Estimated by a model fitted to DFT

Pm-3m Ti3AlN(100) on P42/mnm MgF2(100) / ML-r2SCAN+rVV10 (remark: this method failed a lab check: work of separation) / interfacial work of separation 0.5 J/m²
C2/m Nb2Se(001) on F-43m YPtSb(110) / ML-r2SCAN+rVV10 (remark: this method failed a lab check: work of separation) / interfacial work of separation 1.29 J/m²
Al(111)–MgF2(100) interface / ML-r2SCAN+rVV10 (remark: this method failed a lab check: a work of adhesion's change between two substrates) / interfacial work of separation 0.25 J/m²
C2/c Ba2ZnO3(001) on Cc Cu2GeSe3(010) / ML-r2SCAN+rVV10 / interfacial work of separation 0.93 J/m²
Pmmn Ag3Sn(100) on P63/mmc Tl(10-11) / ML-r2SCAN+rVV10 / interfacial work of separation 1.18 J/m²
rhombohedral YOF(0001) with a double perovskite Ca3WO6(10-1) overlayer / ML-r2SCAN+rVV10 / interfacial work of separation 1.11 J/m²
La(001)–TiC(001) interface / ML-r2SCAN+rVV10 (remark: this method has passed no lab check, and failed one on pairs that react) / interfacial work of separation 2.17 J/m²
trigonal CaMg2Sb2(0001) with a tetragonal LaCuOSe(101) overlayer / ML-r2SCAN+rVV10 / interfacial work of separation 0.94 J/m²
tetragonal Ti5Se4(110) with a monoclinic Ta6S(001) overlayer / ML-r2SCAN+rVV10 / interfacial work of separation 2.49 J/m²
cubic GaAs(111)A with a trigonal MgBe2N2(0001) overlayer / ML-r2SCAN+rVV10 / interfacial work of separation 0.52 J/m²
delafossite PtCoO2(01-12) with a tetragonal TaAs(101) overlayer / ML-r2SCAN+rVV10 / interfacial work of separation 2.72 J/m²
K(110) on MoO2(−101) (tugarinovite structure) / ML-r2SCAN+rVV10 (remark: this method has passed no lab check, and failed one on pairs that react) / interfacial work of separation 1.36 J/m²
orthorhombic TiSi(001) with a cubic LaZn(110) overlayer / ML-r2SCAN+rVV10 / interfacial work of separation 2.33 J/m²
hcp Tl(10-10) with a B2 HoRh(110) overlayer / ML-r2SCAN+rVV10 / interfacial work of separation 1.71 J/m²
cubic NbN(100) with a MoSi2-type TaNi2(001) overlayer / ML-r2SCAN+rVV10 / interfacial work of separation 3.51 J/m²
palmierite-type Sr3V2O8(0001) with a monoclinic NbTe2(20-1) overlayer / ML-r2SCAN+rVV10 (remark: this method failed a lab check: work of separation) / interfacial work of separation 0.38 J/m²
orthorhombic W2C(101) with a bcc Cr(100) overlayer / ML-r2SCAN+rVV10 / interfacial work of separation 4.92 J/m²
β-Ta2N(0001) with a kagome CoSn(20-21) overlayer / ML-r2SCAN+rVV10 / interfacial work of separation 4.15 J/m²
cubic InAs(110) with a hexagonal Mg(10-11) overlayer / ML-r2SCAN+rVV10 (remark: this method failed a lab check: work of separation) / interfacial work of separation 1.13 J/m²
monoclinic YTaO4(001) with a cubic Ba2MgWO6(111) overlayer / ML-r2SCAN+rVV10 / interfacial work of separation 1.28 J/m²
P63/mmc Lu(10-11) on I41md TaP(001) / ML-r2SCAN+rVV10 / interfacial work of separation 4.48 J/m²
tetragonal ZnP2(001) with a cubic RbI(100) overlayer / ML-r2SCAN+rVV10 / interfacial work of separation 0.47 J/m²
Zr(0001)–Na2O(110) interface / ML-r2SCAN+rVV10 (remark: this method failed a lab check: a work of adhesion's change between two substrates) / interfacial work of separation 1.86 J/m²
L12 VRh3(100) with a hexagonal Mg(10-11) overlayer / ML-r2SCAN+rVV10 / interfacial work of separation 3.25 J/m²